Surrogate-model predictions

ML-estimated HSE06 predicts that As(P) diffusing via V(P) in the +1 charge state in zinc-blende GaP has a long-range migration barrier of 2.89 eV.